The numbers that follow are not calculations or measurements: all are machine-learned estimates of what the specified method would give. Some random noise has been added.

The predicted bulk-to-interface transfer energy (dopant energy at the best interface site minus that in the semiconductor) for substitutional Sn on the Si site at the buried interface of Ir (fcc)-covered SiGe (110) (remark: an idealized interface), using surrogate r2SCAN, is -0.30 eV.
In the case of an interstitial Ag atom where Ni2Ga3 (relaxed from COD 7221118) meets Si (001) (remark: an idealized interface), the dopant segregation energy (best interface site relative to the semiconductor interior, negative if the interface is preferred) from surrogate r2SCAN is -2.2 eV.
System: the Na–Zn complex (Na_i–Zn_i) in diamond cubic elemental silicon; functional: surrogate HSE06; binding energy (positive if they attract) (between neutral defects): 0.84 eV.
Checked the surrogate HSE06 binding energy E$_b$ (neutral pair from neutral constituents, isolated defects minus complex) for the H$_{\mathrm{i}}$–Se$_{\mathrm{O}}$ center in cubic indium oxide and got 0.0 eV.
With exchange and correlation described by surrogate HSE06, the binding energy (positive if they attract) (between neutral defects) for Cd on the Be site paired with W on the Be site (Cd_Be–W_Be) in wurtzite BeO (P63mc, no. 186) is 0.63 eV.
The surrogate HSE06 number for the pairing energy for neutral defects (positive means attraction) of the sodium-nickel pair (Na_Si–Ni_Ge) in zinc-blende SiGe (ordered alloy) is 1.4 eV.
We consider substitutional Ga at the buried interface of PdGe-covered Si (001) (remark: an idealized interface), for which the surrogate r2SCAN interfacial segregation energy (energy at the preferred interface site, taking the semiconductor interior as zero) is about -1.0 eV.
Surrogate r2SCAN | Be on a host lattice site in the interfacial region of VSi2 (CrSi2 type)/Ge (001) (remark: an idealized interface) | segregation energy per atom (most stable interface position minus a position inside the semiconductor) | about 0.1 eV
Checked the surrogate r2SCAN bulk-to-interface transfer energy (dopant energy at the best interface site minus that in the semiconductor) for one Si atom in place of a host Ge atom at the interface of Ge (001) with an overlayer of TiO2 (remark: an idealized interface; a learned potential made the glass) and got -2.04 eV.
The surrogate r2SCAN film-substrate work of separation (including relaxation, with the impurity remaining on the surface where it is more stable) for an interface holding H impurities at 4.6e14 cm⁻² between Ag (001) and TeO2 (101) (remark: not checked against measurements) is 0.33 J m-2.
For a Ba-for-Zn substitution paired with an interstitial Co atom (Ba_Zn–Co_i) in cubic zinc sulfide, the surrogate HSE06 pairing energy (energy released on pairing) for neutral pair from neutral constituents is about 0.43 eV.
Surrogate HSE06 predicts the binding energy (positive if they attract) (between neutral defects) for the (S_i–S_N) defect complex in β-Si3N4 (P6_3/m) to be 3.74 eV.
Evaluating the solute segregation energy (energy with the dopant at its preferred interface site less that with it in the semiconductor) for interstitial Nb at the interface of Si (111) with an overlayer of Y (hcp) (remark: an idealized interface) with surrogate r2SCAN gives about -1.4 eV.
Our surrogate r2SCAN+rVV10 estimate of the relaxed adhesion energy (work per area to split the interface, minimized over which surface keeps the impurity) for Bi2O3 (010) covered first with 0.19 ML of O and then with Ir (001) (remark: this method failed a lab check: a work of adhesion's change between two substrates) is 1.4 J m-2.
Surrogate r2SCAN segregation energy (minimum dopant energy over interface sites minus its energy within the semiconductor) for the Cd/Si (111) interface with H at an interstitial site (remark: an idealized interface): about -0.7 eV.
Property: binding energy (positive if they attract) (between neutral defects); system: the V_Si–Ru_Ge center in zinc-blende Si₀.₅Ge₀.₅ (alloy in an ordered configuration); surrogate HSE06 value: 2.3 eV.
For a nearest-neighbor Ru_i–Ca_Ge pair in zinc-blende Si0.5Ge0.5 (chemically ordered alloy), we find the surrogate HSE06 pairing energy for neutral defects (positive if bound) to be 2.52 eV.
With the surrogate r2SCAN functional, the work of separation (relaxed, with the impurity staying on whichever surface gives the lower energy) for the Pt (001)/PdCoO2 (01-12) stack with Mg at 2/3 monolayer coverage between the layers (remark: not checked against measurements) works out to 2.1 J m-2.
